These calculated values have been blurred a little, so none is exact

Task: estimate the approximate hybrid DFT (HSE06) result for a complex of a N-on-O substitution and a Nb-on-Hf substitution (N<sub>O</sub>–Nb<sub>Hf</sub>) in monoclinic HfO<sub>2</sub> (space group P2<sub>1</sub>/c, monoclinic) (remark: the host may rearrange around N_O–Nb_Hf(+4)).
Answer: charge-state transition level (4+/3+) referenced to the VBM 0.76 eV

Task: estimate the approximate hybrid DFT (HSE06) result for a complex of an Al-on-Si substitution and a B-on-Si substitution (Al<sub>Si</sub>–B<sub>Si</sub>) in zinc-blende SiC.
Answer: charge-state transition level (-/2-) referenced to the VBM 1.43 eV

Q: What does approximate hybrid DFT (HSE06) give for a complex of a Ga-on-Hf substitution and a N-on-O substitution (Ga<sub>Hf</sub>–N<sub>O</sub>) in ZrHfO<sub>4</sub> (space group Pc, monoclinic) (modeled as an ordered alloy) (remark: Ga_Hf–N_O(+4) has rearranged away from the named sites)?
A: The charge-state transition level (4+/3+) referenced to the VBM is 1.09 eV.

Q: What does approximate hybrid DFT (HSE06) give for a complex of substitutional Au and substitutional In (Au<sub>Si</sub>–In<sub>Si</sub>) in Si?
A: The charge-state transition level (-/2-) referenced to the VBM is 1.04 eV.

Q: What does approximate hybrid DFT (HSE06) give for a complex of an O monovacancy and interstitial H (V<sub>O</sub>–H<sub>i</sub>) in corundum (Al<sub>2</sub>O<sub>3</sub>)?
A: The charge-state transition level (-/3-) referenced to the VBM is 8.07 eV.

Task: estimate the approximate hybrid DFT (HSE06) result for a complex of a C-on-O substitution and a Hf-on-Ga substitution (C<sub>O</sub>–Hf<sub>Ga</sub>) in monoclinic Ga<sub>2</sub>O<sub>3</sub> (remark: the host may rearrange around C_O–Hf_Ga(+3); the host may rearrange around C_O–Hf_Ga(+2)).
Answer: charge-state transition level (3+/2+) referenced to the VBM 2.01 eV

Q: What does approximate hybrid DFT (HSE06) give for a complex of a Mg-on-Al substitution and a N-on-O substitution (Mg<sub>Al</sub>–N<sub>O</sub>) in rhombohedral AlLaO<sub>3</sub> (remark: Mg_Al–N_O(+1) has rearranged away from the named sites; the host may rearrange around Mg_Al–N_O(+1))?
A: The charge-state transition level (+/-) referenced to the VBM is 1.38 eV.